Machine-learning estimates, not calculations

Q: What does ML-predicted r2SCAN+rVV10 give for a Cu3Al(100)/CoGa(110) stack?
A: The work of separation is 3.36 J/m².

Q: What does ML-predicted r2SCAN+rVV10 give for a La3TaO7(001)/Bi2O2Se(101) stack?
A: The work of separation is 0.98 J/m².

Q: What does ML-predicted r2SCAN+rVV10 give for a PbI2(0001)/YOF(0001) stack?
A: The work of separation is 0.21 J/m².

Task: estimate the ML-predicted r2SCAN+rVV10 result for a CuAu3(111)/ZnF2(101) stack (remark: this method failed a lab check: work of separation).
Answer: work of separation 0.67 J/m²

Task: estimate the ML-predicted r2SCAN+rVV10 result for P-3m1 PtSe2(0001) on I4/mcm Co2B(101).
Answer: work of separation 1.79 J/m²

Q: What does ML-predicted r2SCAN+rVV10 give for a V2GaC(0001)/NiSb(0001) stack?
A: The work of separation is 4.09 J/m².

Task: estimate the ML-predicted r2SCAN+rVV10 result for F-43m CdSe(110) on Fm-3m KCl(100).
Answer: work of separation 0.21 J/m²

Task: estimate the ML-predicted r2SCAN+rVV10 result for a cubic ZrO2(110)/NdSF(001) stack.
Answer: work of separation 0.78 J/m²

Task: estimate the ML-predicted r2SCAN+rVV10 result for a Pt2Ge3(001)/LaZn5(10-10) stack.
Answer: work of separation 2.46 J/m²

Q: What does ML-predicted r2SCAN+rVV10 give for a Cr3C2(001)/Ba2PdF6(100) stack (remark: this method failed a lab check: work of separation)?
A: The work of separation is 1.34 J/m².

Q: What does ML-predicted r2SCAN+rVV10 give for a CrO2(101)/SrAu2O4(110) stack (remark: this method failed a lab check: work of separation)?
A: The work of separation is 2.82 J/m².

Task: estimate the ML-predicted r2SCAN+rVV10 result for a HfMo2(100)/Cs2HgO2(001) stack (remark: this method failed a lab check: work of separation).
Answer: work of separation 1.41 J/m²

Task: estimate the ML-predicted r2SCAN+rVV10 result for a LuRh2(110)/HgCdTe2(100) [zincblende (110)] stack (remark: this method failed a lab check: work of separation).
Answer: work of separation 2.11 J/m²

Task: estimate the ML-predicted r2SCAN+rVV10 result for an Ag(100)/FeP2(101) stack (remark: this method failed a lab check: work of separation).
Answer: work of separation 2.07 J/m²

Task: estimate the ML-predicted r2SCAN+rVV10 result for a Mo(110)/ScNiBi(110) stack (remark: this method failed a lab check: work of separation).
Answer: work of separation 3.45 J/m²

Q: What does ML-predicted r2SCAN+rVV10 give for Os(0001) on LiCl(110) (rock salt structure) (remark: this method failed a lab check: a work of adhesion's change between two substrates)?
A: The work of separation is 0.66 J/m².